V2CoRu5Be2 [P4/mbm, tetragonal]
functional: ML-r2SCAN
degree of transport spin polarisation: -6 %

Ni2Ru [C2/m, monoclinic]
functional: ML-r2SCAN
degree of transport spin polarisation: 0 %

TiNiAlGe [I-4m2]
functional: ML-r2SCAN
degree of transport spin polarisation: -2 %

V14MoCo [Fddd, orthorhombic]
functional: ML-r2SCAN
degree of transport spin polarisation: 2 %

Y7Mg7Fe6Co4 [Cmmm, orthorhombic]
functional: ML-r2SCAN+rVV10
degree of transport spin polarisation: 46 %

Fe9Al [P-1, triclinic]
functional: ML-r2SCAN
degree of transport spin polarisation: 70 %

Mn2Al2CuNiIrPt [Pbam]
functional: ML-r2SCAN
degree of transport spin polarisation: 38 %

NbV27S48 [C2/m, monoclinic]
functional: ML-r2SCAN
degree of transport spin polarisation: 89 %

TiMnV4Si5 [R3m, rhombohedral]
functional: ML-r2SCAN
degree of transport spin polarisation: -15 %

SrLa2Cu [Pnma, orthorhombic]
functional: ML-r2SCAN
degree of transport spin polarisation: 2 %

Hf2Zn3Ga4Cu [P3, trigonal]
functional: ML-r2SCAN
degree of transport spin polarisation: 0 %

Nb2V3Ni2 [C2/m, monoclinic]
functional: ML-r2SCAN
degree of transport spin polarisation: -4 %

Zr7In3Fe2Sn3Pt [P6_3/mmc, hexagonal]
functional: ML-r2SCAN
degree of transport spin polarisation: 15 %

Fe2TiSn3 [Cmmm]
functional: ML-r2SCAN
degree of transport spin polarisation: 36 %

Fe5Ni5Pt2 [C2/m]
functional: ML-r2SCAN
degree of transport spin polarisation: 76 %

CeAl11Zn6Fe2Ni6 [Imma, orthorhombic]
functional: ML-r2SCAN
degree of transport spin polarisation: 14 %

Sc5ZrMn4 [P4/mmm, tetragonal]
functional: ML-r2SCAN
degree of transport spin polarisation: 24 %

La3Y6V2Ag3Mo2 [Amm2, orthorhombic]
functional: ML-r2SCAN
degree of transport spin polarisation: -4 %

InCo2Ga4 [I4/mmm, tetragonal]
functional: ML-r2SCAN
degree of transport spin polarisation: 30 %

NbCr7Ni6Sn4 [P3m1, trigonal]
functional: ML-r2SCAN
degree of transport spin polarisation: 8 %

Cu4SrCl6F [P1, triclinic]
functional: ML-r2SCAN+U
degree of transport spin polarisation: -91 %

Ba4RuMn [C2/c]
functional: ML-r2SCAN
degree of transport spin polarisation: 2 %

OsPdSb6 [Pn-3, cubic]
functional: ML-r2SCAN
degree of transport spin polarisation: -2 %

Sc2Co5GeN2 [P4/mbm, tetragonal]
functional: ML-r2SCAN
degree of transport spin polarisation: 65 %

Ca8Mn3ZnSn16Pt12 [Cm, monoclinic]
functional: ML-r2SCAN
degree of transport spin polarisation: 14 %

Ti6VMn2 [C2/m, monoclinic]
functional: ML-r2SCAN
degree of transport spin polarisation: 4 %

Sr3La6Al12Co8Cu6 [P4/mbm, tetragonal]
functional: ML-r2SCAN
degree of transport spin polarisation: 15 %

Mn2HfGa [Fm-3m]
functional: ML-r2SCAN
degree of transport spin polarisation: 33 %

Ca7Mg7Sc5Fe2 [P-4m2, tetragonal]
functional: ML-r2SCAN
degree of transport spin polarisation: 10 %

La3HfCo3Ni9 [Pca2_1, orthorhombic]
functional: ML-r2SCAN
degree of transport spin polarisation: 24 %

Mn5Tl5Ir3Cl30 [P4/mmm]
functional: ML-r2SCAN+U
degree of transport spin polarisation: 98 %

Nb2MnGe3 [P6_3/mmc, hexagonal]
functional: ML-r2SCAN
degree of transport spin polarisation: -3 %